Estimated by a model fitted to DFT

Formula & System & Theory & Energy lowering upon pairing, Ge_Si(0) + Pd_Si(-1) → Ge_Si–Pd_Si(-1) [eV] \\
\hline
silicon & Ge on Si's site next to Pd on Si's site & estimated HSE06 & 0.01 \\